Q: What does ML-r2SCAN+rVV10 give for K2HfSiSe4F2 (P-1)?
A: The valence-band hole effective mass is 1.07 mₑ.

Q: What does ML-r2SCANh give for LuSnSbO6 (P312)?
A: The static relative permittivity is 11.5.

Q: What does ML-r2SCAN+rVV10 give for Ra7Bi4O (C2/m)?
A: The valence-band hole effective mass is 2.13 mₑ.

Q: What does ML-r2SCAN+rVV10 with HSE06 band edges give for a Cr2AlC(0001) contact on Zn2SnO4(001) [spinel (100)] (remark: this method failed a lab check)?
A: The n-type Schottky barrier is -0.03 eV.

Task: estimate the ML-DFT-HSE06 result for a (101) slab of BiNi2O2(PO4) (Cmcm) (from the bulk band edges).
Answer: ionization potential (IP) 7.18 eV

Q: What does ML-DFT-r2SCAN give for a dilute Cu dopant in bcc hafnium metal?
A: The enthalpy of dissolution of the solute from its elemental form is 0.52 eV.

Q: What does ML-DFT-r2SCAN give for CsWNSe2 (Pbcm)?
A: The static relative permittivity is 9.1.

Task: estimate the ML-r2SCAN+U and HSE06 result for YInTa2O8 (P-1).
Answer: static relative permittivity 21.1

Task: estimate the ML-DFT-r2SCAN result for the (031) Ta11W surface (Immm).
Answer: work function Φ 4.52 eV

Q: What does ML-r2SCAN+rVV10 with HSE06 band edges give for CaO2(001) deposited on Sc2Se3(001)?
A: The valence band offset of CaO2 with respect to Sc2Se3 is -1.91 eV.

Task: estimate the ML-r2SCAN+rVV10 result for the Al(111)–monolayer MoSSe (S side down) interface.
Answer: energy per unit area to separate the interface into unrelaxed slabs 0.47 J m-2

Q: What does ML-DFT-HSE06 give for fluorine on the oxygen site (F_O) in cadmium aluminum oxide (Pnma) (remark: further charges may be stable)?
A: The (1+/0) level relative to the valence band maximum is 4.45 eV.

Task: estimate the ML-r2SCAN+U result for nickel metasilicate (R-3).
Answer: shear modulus of elasticity 130 GPa

Task: estimate the ML-r2SCAN+rVV10 with HSE06 band edges result for P63/mmc C(0001) on Pa-3 ZnSe2(100) (remark: this method failed a lab check).
Answer: n-type Schottky barrier 0.70 eV

Task: estimate the ML-DFT-r2SCAN result for Te2MoWAu2N2 (P63/mmc).
Answer: average linear thermal expansion coefficient at 300 K 8.8 10⁻⁶/K

Q: What does ML-DFT-r2SCAN give for PtIn32Sb31 (Cm)?
A: The plasma frequency ω_p is 1.11 eV.